Estimated by a model fitted to DFT

| compound | symmetry | system | functional | result |
|---|---|---|---|---|
| SiGe, ordered as zinc blende (the real alloy is random) | - | substitutional Sb on the Si sublattice beside Pt on the Si site | surrogate HSE06 | defect-pair binding energy for Pt_Si(0) + Sb_Si(+1) → Pt_Si–Sb_Si(+1) 0.08 eV |
| monoclinic HfO2 | - | Al_Hf substitutional defect immediately neighbouring the Lu_Hf substitutional defect | ML-estimated HSE06 | binding energy (positive if they attract) (between neutral defects) 1.52 eV |
| bixbyite Y2O3 | - | nearest-neighbor pair of Zr in place of one Y atom and Sb on the Y site | estimated HSE06 | complex binding energy, Sb_Y(-2) + Zr_Y(0) → Sb_Y–Zr_Y(-2) 0.7 eV |
| rutile TiO2 | - | first-neighbour pair formed by the Al-on-Ti substitution and substitutional Lu on the Ti site | ML-HSE06 | defect-pair binding energy for Al_Ti(-1) + Lu_Ti(-1) → Al_Ti–Lu_Ti(-2) -0.02 eV |
| Si2N2O | Cmc21 | complex of Se replacing a N atom and a vacancy on the N site | ML-estimated HSE06 | pair binding energy at total charge -2 0.74 eV |
| monoclinic Ga2O3 | - | Ca on the Ga sublattice and Ag at a site normally held by Ga side by side | ML-predicted HSE06 | binding energy of the pair in charge state +1 0.54 eV |
| hexagonal La2O3 | P-3m1 | carbon atom occupying an oxygen site next to yttrium substituting for lanthanum | surrogate HSE06 | energy lowering upon pairing, C_O(-2) + Y_La(0) → C_O–Y_La(-2) 0.14 eV |
| InGaZnO4 | P2/m | Zr_In substitution next to a zinc vacancy, an ordered alloy | ML-predicted HSE06 | binding energy with the Fermi level at mid-gap 0.85 eV |
| MgO | Fm-3m | Al_Mg-S_O pair | ML-predicted HSE06 | charge-conserving binding energy for Al_Mg(+1) + S_O(+2) → Al_Mg–S_O(+3) -0.57 eV |
| diamond cubic Si | Fd-3m | interstitial Mn next to interstitial Si | estimated HSE06 | binding energy of the 0 complex 2.36 eV |
| CaF2 | Fm-3m | Se on F's site next to interstitial vanadium (V, which isn't a vacancy) | ML-predicted HSE06 | binding energy of the complex (positive if bound) for neutral defects 4.29 eV |
| α-Al2O3 | R-3c | first-neighbour pair formed by a single Fe atom replacing Al and an extra Fe atom between lattice sites | estimated HSE06 | binding energy in the neutral charge state 2.12 eV |